ThInNi2PdAu (P-3m1), (01-11) surface / ML-r²SCAN / workfunction 3.9 eV
RuAl(110) deposited on MgF2(100) / ML-r2SCAN+rVV10 (remark: this method failed a lab check) / interfacial work of separation 0.4 J/m²